Machine-learning estimates, not calculations

Calculations on a film of ZrTe (101̄1) on AlNbO₄ (110) with surrogate r2SCAN+rVV10 (remark: this method failed a lab check: work of separation) yield an ideal work of separation of 1.6 J/m2.
Calculations on I-42m Cu2ZnGeS4(110) on Fm-3m KBr(110) with surrogate r2SCAN+rVV10 yield an ideal work of separation of 0.37 J/m2.
With surrogate r2SCAN+rVV10, we obtain for a film of WSi₂ (101) on TbZn (110) an ideal work of separation of 3.06 J/m2.
Calculations on Zr(0001) on Si-ended Mo3Si(110) (A15 structure) with surrogate r2SCAN+rVV10 (remark: this method has passed no lab check, and failed one on pairs that react) yield an ideal work of separation of 4.11 J/m2.
Calculations on a film of NbAs (001) on ZnSnF₆ (112̄0) with surrogate r2SCAN+rVV10 (remark: this method failed a lab check: work of separation) yield an ideal work of separation of 1.94 J/m2.
With surrogate r2SCAN+rVV10, we obtain for a film of TiAl₃ (001) on Cs₂Se₃ (010) (remark: this method failed a lab check: work of separation) an ideal work of separation of 1.55 J/m2.
With surrogate r2SCAN+rVV10, we obtain for a film of LiGa (110) on Ni₃Se₂ (101̄1) an ideal work of separation of 1.23 J/m2.
With surrogate r2SCAN+rVV10, we obtain for Ga (010) on LaScO₃ (100) (remark: this method failed a lab check: a work of adhesion's change between two substrates) an ideal work of separation of 1.18 J/m2.
With surrogate r2SCAN+rVV10, we obtain for a film of CrO₂ (100) on LuNiSb (100) (remark: this method failed a lab check: work of separation) an ideal work of separation of 2.62 J/m2.
With surrogate r2SCAN+rVV10, we obtain for a film of TmAu (111) on ilmenite-type CaSnO₃ (0001) (remark: this method failed a lab check: work of separation) an ideal work of separation of 1.72 J/m2.
With surrogate r2SCAN+rVV10, we obtain for a film of rhombohedral Ga₂O₃ (0001) on ZnTe (100) an ideal work of separation of 0.78 J/m2.
With surrogate r2SCAN+rVV10, we obtain for Pm-3m AuZn(111) on Pm-3m ErMg(100) an ideal work of separation of 3.27 J/m2.
With surrogate r2SCAN+rVV10, we obtain for a film of Ag (111) on Fe (100) an ideal work of separation of 2.37 J/m2.
Calculations on a film of Rh (110) on Ti₃AlC (111) with surrogate r2SCAN+rVV10 yield an ideal work of separation of 5.89 J/m2.
Calculations on a film of CoSi₂ (110) on Ru₅Si₃ (100) with surrogate r2SCAN+rVV10 yield an ideal work of separation of 4.19 J/m2.
With surrogate r2SCAN+rVV10, we obtain for Pm-3m MgAg(110) on Fm-3m K2PtCl6(110) (remark: this method failed a lab check: work of separation) an ideal work of separation of 0.76 J/m2.
Calculations on a film of LaBi (100) on V₂AlC (0001) with surrogate r2SCAN+rVV10 yield an ideal work of separation of 2.3 J/m2.
With surrogate r2SCAN+rVV10, we obtain for R3m MoS2(0001) on R-3m RbSmO2(0001) an ideal work of separation of 0.31 J/m2.
Calculations on a film of Ir₃Si₄ (100) on CaP (101̄0) with surrogate r2SCAN+rVV10 (remark: this method failed a lab check: work of separation) yield an ideal work of separation of 2.04 J/m2.
Calculations on a film of V₃Sn (100) on ZnAl₂Se₄ (100) with surrogate r2SCAN+rVV10 (remark: this method failed a lab check: work of separation) yield an ideal work of separation of 1.64 J/m2.
Calculations on Na(110) on Sr-ended SrZrO3(101) (orthorhombic perovskite structure) with surrogate r2SCAN+rVV10 (remark: this method failed a lab check: a work of adhesion's change between two substrates) yield an ideal work of separation of 0.51 J/m2.
With surrogate r2SCAN+rVV10, we obtain for a film of TiAl₃ (112) on SnNb₂O₆ (100) (remark: this method failed a lab check: work of separation) an ideal work of separation of 0.96 J/m2.
With surrogate r2SCAN+rVV10, we obtain for a film of TiC (100) on ZnRh₂O₄ (100) (remark: this method failed a lab check: work of separation) an ideal work of separation of 2.47 J/m2.
With surrogate r2SCAN+rVV10, we obtain for a film of AgCoO₂ (0001) on SrMg₂Sb₂ (0001) an ideal work of separation of 1.96 J/m2.